# A fitted model's guesses (not calculations)

compound; symmetry; system; functional; work function φ [eV]
Cs2AgU3S8(33-1); Cm, no. 8; -; ML-r²SCAN+rVV10; 4.3
Sc3SnO2(001); Immm, no. 71; -; ML-r2SCAN meta-GGA; 3.0
Ir8Pt8BeGe7(100); F-43m, no. 216; -; ML-r2SCAN meta-GGA; 5.1
ordered MgCuAs0.6P0.4(011); P21/m, no. 11; -; ML-r2SCAN meta-GGA; 3.9
ScPd2Zn(110); Fm-3m, no. 225; -; ML-r2SCAN meta-GGA; 4.0
YHfCo4; P63mc; (10-10) surface; ML-r2SCAN meta-GGA; 3.3
Co3Si4Ni10Pd3; P42/mmc; (001) surface; ML-r2SCAN meta-GGA; 4.7
Zr2TcTl(110); P4/mmm, no. 123; -; ML-r2SCAN meta-GGA; 4.2
TaBe2CoSi2Ru(102); I-4, no. 82; -; ML-r2SCAN meta-GGA; 4.6
Ni2IrSn4(01-15); R-3m, no. 166; -; ML-r2SCAN meta-GGA; 4.5
Y2Ir6B(111); Fm-3m, no. 225; -; ML-r2SCAN meta-GGA; 4.6
ordered PdSn0.5Ge0.5(010); P21/m, no. 11; -; ML-r2SCAN meta-GGA; 4.6